tetragonal La9AlGa2P12 in P-42m, #111
functional: ML-r2SCAN+rVV10
predicted band gap: 0.07 eV